Estimated by a model fitted to DFT

When Fm-3m NaCl(110) on P63/mmc AgCoO2(10-10) is calculated with ML-estimated r²SCAN+rVV10, the work of separation per unit area is 0.51 J m-2.
When Y(0001) on ZrO2(100) (polar orthorhombic hafnia structure) is calculated with ML-estimated r²SCAN+rVV10 (remark: this method failed a lab check: a work of adhesion's change between two substrates), the interface separation energy is 2.48 J m-2.
We ran ML-estimated r²SCAN+rVV10 on tetragonal CoPt(100) on hexagonal close-packed lutetium(10-11) and found that its work of separation per unit area is 4.91 J m-2.
We ran ML-estimated r²SCAN+rVV10 on orthorhombic YGe3(021) on orthorhombic strontium carbonate (001) (remark: this method failed a lab check: work of separation) and found that its work of separation per unit area is 0.42 J m-2.
We ran ML-estimated r²SCAN+rVV10 on hexagonal cobalt(10-10) on bct indium(110) and found that its work of separation per unit area is 2.4 J m-2.
When monoclinic vanadium pentoxide (001) on trigonal SrMg2N2(0001) is calculated with ML-estimated r²SCAN+rVV10, the work of separation per unit area is 1.3 J m-2.
When a film of cerium(111) on vanadium nitride (001) (rock salt structure) is calculated with ML-estimated r²SCAN+rVV10 (remark: this method has passed no lab check, and failed one on pairs that react), the interface separation energy is 2.65 J m-2.
We ran ML-estimated r²SCAN+rVV10 on P63/mmc Ru(0001) on R-3m KNdS2(10-14) (remark: this method failed a lab check: work of separation) and found that its work of separation per unit area is 1.51 J m-2.
When 3C-Ag(100) on tetragonal barium calcium tungstate (110) is calculated with ML-estimated r²SCAN+rVV10 (remark: this method failed a lab check: work of separation), the work of separation per unit area is 0.82 J m-2.
We ran ML-estimated r²SCAN+rVV10 on cubic yttrium dihydride (111) on cubic niobium carbide (100) and found that its work of separation per unit area is 2.08 J m-2.
We ran ML-estimated r²SCAN+rVV10 on Pnma Pt3Ge2(001) on Pm-3m ZrIr3(100) and found that its work of separation per unit area is 3.86 J m-2.
When P6422 TaSi2(0001) on P-3m1 TiSe2(0001) is calculated with ML-estimated r²SCAN+rVV10, the work of separation per unit area is 1.03 J m-2.
We ran ML-estimated r²SCAN+rVV10 on P63/mmc MnSb(10-10) on Fm-3m Co2FeAl(111) and found that its work of separation per unit area is 3.15 J m-2.
When Pm-3m TmTl(110) on R-3 CaSnF6(01-12) is calculated with ML-estimated r²SCAN+rVV10 (remark: this method failed a lab check: work of separation), the work of separation per unit area is 2.4 J m-2.
When a film of lanthanum(001) on lead(II) oxide (001) (litharge structure) is calculated with ML-estimated r²SCAN+rVV10 (remark: this method failed a lab check: a work of adhesion's change between two substrates), the interface separation energy is 0.66 J m-2.
When orthorhombic V3B4(001) on tetragonal lanthanum oxychloride (001) is calculated with ML-estimated r²SCAN+rVV10 (remark: this method failed a lab check: work of separation), the work of separation per unit area is 1.03 J m-2.
When Fm-3m TbTe(100) on Im-3m Cr(111) is calculated with ML-estimated r²SCAN+rVV10, the work of separation per unit area is 1.8 J m-2.
We ran ML-estimated r²SCAN+rVV10 on cubic yttrium dihydride (110) on hexagonal gallium nitride (11-20) (remark: this method failed a lab check: work of separation) and found that its work of separation per unit area is 1.71 J m-2.
When orthorhombic titanium monosilicide (110) on tetragonal Zr3GeO8(001) is calculated with ML-estimated r²SCAN+rVV10 (remark: this method failed a lab check: work of separation), the work of separation per unit area is 1.63 J m-2.
When orthorhombic zirconium pentatelluride (010) on body-centered cubic niobium(110) is calculated with ML-estimated r²SCAN+rVV10, the work of separation per unit area is 1.77 J m-2.
We ran ML-estimated r²SCAN+rVV10 on Imma Ca3GeO(110) on I4/mmm Bi2O2Se(112) and found that its work of separation per unit area is 1.78 J m-2.
We ran ML-estimated r²SCAN+rVV10 on cubic Cu3VS4(110) on cubic copper(I) chloride (110) and found that its work of separation per unit area is 0.63 J m-2.
When face-centered cubic palladium(110) on cubic K2Pt(110) is calculated with ML-estimated r²SCAN+rVV10 (remark: this method failed a lab check: work of separation), the work of separation per unit area is 1.77 J m-2.
When Pm-3m Cu3Au(100) on I41/amd TaBO4(110) is calculated with ML-estimated r²SCAN+rVV10 (remark: this method failed a lab check: work of separation), the work of separation per unit area is 1.29 J m-2.